Throughout this document, values are a machine-learned model's estimates of what the named functional would produce, not calculations or measurements. Some random noise has been added.

The entry for an interface holding a sheet density of 1.1e15 B atoms per cm² between Ir(111) and rock salt-type TiN(110) (remark: not checked against measurements) records the ML-predicted r2SCAN interfacial work of separation (both surfaces relaxed, impurity retained by the one that binds it more strongly) as 4.2 J/m2.
Question: For rock salt-type TaN(110) covered first with a sheet density of 6.1e14 F atoms per cm² and then with Cu(001) (remark: this method has passed no lab check, and failed one on pairs that react), what is the relaxed separation work (lower of the values for leaving the impurity on the film or on the substrate) in ML-predicted r2SCAN+rVV10? Answer: 0.52 J/m².
The entry for a film of Cr(110) on N-ended TaN(0001) (tungsten carbide structure) with 0.46 ML of Mg at the interface (remark: not checked against measurements) records the ML-predicted r2SCAN relaxed adhesion energy (work per area to split the interface, minimized over which surface keeps the impurity) as 1.9 J/m².
ML-predicted r2SCAN+rVV10 predicts the relaxed separation work for Ni(001) in contact with baddeleyite-type ZrO2(-111) across an interface containing S at a coverage of 0.38 ML (remark: this method failed a lab check: a work of adhesion's change between two substrates) to be 0.7 J/m².
Modelling an overlayer of Co(0001) on Sr-ended orthorhombic perovskite-type SrHfO3(101) with an amount of Cr equivalent to 1/4 ML at the buried interface (remark: this method failed a lab check: a work of adhesion's change between two substrates) with ML-predicted r2SCAN+rVV10, one finds that the relaxed work of separation is 2.2 J/m².
[ML-predicted r2SCAN] The relaxed work of separation (impurity left on the energetically preferred surface) for Co(0001) on molybdenum disilicide-type WSi2(001) with 8.1 C atoms per square nanometre trapped beneath the film (remark: not checked against measurements) is 3.27 J/m².
With ML-predicted r2SCAN+rVV10, the interfacial work of separation (both surfaces relaxed, impurity retained by the one that binds it more strongly) for the NiAl(110)-on-α-MoB-type WB(110) interface carrying 0.33 ML of C (remark: this method has passed no lab check, and failed one on pairs that react) is 3.1 J/m².
ML-predicted r2SCAN puts the work of separation (relaxed, with the impurity staying on whichever surface gives the lower energy) for Au(111) deposited over Cl at 1/2 monolayer coverage on HfN(110) (rock salt structure) (remark: not checked against measurements) at 0.13 J/m².
Density functional theory with ML-predicted r2SCAN+rVV10 puts the relaxed work of separation (cost per unit area of detaching the film, with the impurity on the more favourable face) for a film of Sn(100) on PtSi(210) (MnP structure) with 6.5 atoms of F per square nanometre at the interface (remark: this method has passed no lab check, and failed one on pairs that react) at about 0.6 J/m².
For Y(0001) on rock salt-type MgO(001) with S at a coverage of 3/4 ML between them (remark: not checked against measurements), the relaxed work of separation (impurity left on the energetically preferred surface) at the ML-predicted r2SCAN level of theory is 0.4 J/m².
With exchange and correlation described by ML-predicted r2SCAN+rVV10, the relaxed separation energy per unit area for the Cu3Au(111)/TiSi2(111) (C49 structure) stack with 13.1 atoms of B per square nanometre between the layers (remark: this method has passed no lab check, and failed one on pairs that react) is 1.93 J/m².
Density functional theory with ML-predicted r2SCAN+rVV10 puts the relaxed work of adhesion for CuPd(110)/bixbyite-type In2O3(110) with a sheet density of 9.6e14 B atoms per cm² between film and substrate (remark: this method failed a lab check: a work of adhesion's change between two substrates) at about 1.92 J/m².
The table lists the ML-predicted r2SCAN impurity-modified work of separation for W2B(101) (CuAl2 structure) covered first with 11.5 atoms of Cl per square nanometre and then with Sr(111) (remark: not checked against measurements) as 1.01 J/m2.
